Estimates, from a fitted model

Columns: ML-estimated relative permittivity; ML-estimated highest phonon frequency [cm⁻¹]; ML-estimated melting point [kelvin]; ML-estimated atomic volume [Å^3]
CuVSiO4(OH): 9 2000 1194 10.56
CsH3ICl3: 5.0 2000 311 27.5
SrLa2B4O10 (P-1): 11 1300 1675 11.73
LiCO (P63/mmc): 5.8 1700 891 9.91
BaAg2O2 (C2/m): 16 500 1382 18.51
Ba1.77Mg0.23TiO4: 15 810 1776 16.52
Ca3AlP3: 15 410 1700 23.2
BaZn(WO4)2: 12 950 1419 13.76
La2Cu3S6: 16 360 1352 19.75
LuCr2O4: 13 710 2492 11.13
Sc2SeO2: 17 520 2139 14.38
KZnCl3: 7.1 320 582 26.3
NaGeBO4: 6.3 1100 1366 11.25
Sc4Si3O12: 10 1000 2191 11.36
MnBa2O4: 17 640 1761 15.75
Mg0.62Zn0.38O: 13 590 2153 9.61
K3Bi3O8 (P-3m1): 16 570 1200 17.17
Bi2As2SO11: 24 1100 1098 13.29
Dy2MnZnO6: 18 660 1857 11.15
MgNb2TiO8: 25 870 1790 11.31
SrTaS2P: 35 430 1687 21.7
Al0.95In0.05N: 9 780 2505 10.68
Sr2MgTe2O7: 10 770 1354 16.02
Sr3Yb2O5Cl2: 14 560 1951 17.62
Na3GaF6 (C2/c): 6.4 580 1145 12.31
LiV2BrO4: 7.6 920 1332 14.02
AsLi3O3: 7.1 820 1004 11.47
Si3(BiS3)4: 28 580 1087 24.1
NaMgAsO4: 7.2 910 1382 12.12
ScZn2TaO6: 24 780 1933 11.25
EuI3: 8.0 140 841 39.8
Sr3ScTa3S12: 28 440 1439 22.6